ML estimates for materials that may not exist (not calculations).

| compound | symmetry | system | theory | energy required to interchange two atoms on nearby lattice sites [eV] |
|---|---|---|---|---|
| Nb₅Ru₄Ga₄ | #87 | one niobium and one ruthenium atom with their lattice sites swapped, charge: 0 | ML-r²SCAN | 0.61 |